(SnO2)0.579(ZrO2)0.368(In2O3)0.053 glass
functional: ML-r²SCAN with HSE06's shift
remark: a learned potential made the glass; this method failed a lab check
predicted Tauc optical gap: 3.35 eV

Rh2P/β-Ga2O3(100)
functional: ML-DFT (r2SCAN)
interface energy: 1.77 J/m2

RbNdSe2 (space group R-3m), (0001) surface, from the bulk band edges
functional: ML-hybrid DFT (HSE06)
remark: 4f levels left out
E_vac − E_VBM: 2.22 eV

YSn3/6H-SiC(0001)
functional: ML-DFT (r2SCAN)
interface energy: 1.21 J/m2

CuRe2B(011) slab (space group #62)
functional: ML-DFT (r2SCAN)
hydrogen adsorption energy calculated with the r²SCAN functional: -0.91 eV

a-Zn29.4Ga9.5W4.3O56.7
functional: ML-r²SCAN+rVV10
remark: a learned potential made the glass
E: 85 GPa

V3InAs2(20-21) slab (space group #191)
functional: ML-DFT (r2SCAN)
electron work function: 4.28 eV

Ge6Te25Se69 glass (at.%)
functional: ML-r²SCAN with HSE06's shift
remark: a learned potential made the glass; this method failed a lab check
predicted Tauc optical gap: 1.02 eV

1L GaSe contacted by Cu3Au(111)
functional: ML-r²SCAN+rVV10 with HSE06 band edges
remark: this method failed a lab check
φBn: 0.77 eV

In0.5Ga0.5As0.4375P0.5625/Si1−xGex (x = 0.3125) heterojunction, pseudomorphic on GaAs(001)
functional: ML-HSE06 + SOC
remark: this method failed a lab check
CBO (Si0.6875Ge0.3125 − In0.5Ga0.5As0.4375P0.5625): -0.31 eV

1L GeSe contacted by TiTe2
functional: ML-r²SCAN+rVV10
unrelaxed W_sep: 0.33 J/m2

Si0.79Mg0.21O0.567N0.816 glass
functional: ML-r²SCAN+rVV10
remark: a learned potential made the glass
E: 172 GPa